Estimates from a network trained on simulations for real and hypothetical materials.

ML-r2SCAN run on indium tungsten oxide (In2WO6) (#136), (101) slab finished: ionization energy = 7.22 eV
ML-r2SCAN run on HoVO4 (P21/c), (010) surface (remark: 4f levels left out) finished: ionization energy = 7.90 eV
ML-r2SCAN+rVV10 run on (001)-oriented AlCdISi surface (#51) finished: ionization energy = 4.85 eV
ML-r2SCAN run on cesium cadmium phosphide (Cs4CdP2) (#166), (02-21) slab finished: ionization energy = 1.95 eV
ML-r2SCAN run on (121)-oriented N4SbScZn2 surface (#6) finished: ionization energy = 4.93 eV
ML-r2SCAN run on MgCdTi2O6 (R3), (10-11) surface finished: ionization energy = 6.68 eV
ML-r2SCAN run on magnesium platinum oxide (Mg2PtO4) (#95), (110) slab finished: ionization energy = 5.21 eV
ML-r2SCAN run on magnesium oxide (MgO) (#194), (10-10) slab finished: ionization energy = 4.93 eV
ML-r2SCAN+rVV10 run on calcium magnesium selenide (CaMg5Se6) (#51), (012) slab finished: ionization energy = 5.35 eV
ML-r2SCAN+rVV10 run on (011)-oriented Na2O4SiZn surface (#33) finished: ionization energy = 5.18 eV
ML-r2SCAN run on (1-12)-oriented GaIrNdO6Y surface (#2) (remark: 4f levels left out) finished: ionization energy = 4.68 eV
ML-r2SCAN+U run on (30-1)-oriented Cu3HfNaO6Sn surface (#5) finished: ionization energy = 4.97 eV